Within ML-r²SCAN, the (013) surface of CuCrTiSe4 (space group Imma) is found to have a work function of 5.31 eV. The (0001) face of Hf6Rh6OsAl (space group #148) was studied in ML-r²SCAN, where its work function equals 4.30 eV. Within ML-r²SCAN, the (10-14) surface of Y2PtAs2 (space group P63/mmc) is found to have a work function of 3.75 eV. The (100) surface of NbRuGe (space group Pnma) was studied in ML-r²SCAN, where its work function equals 3.70 eV.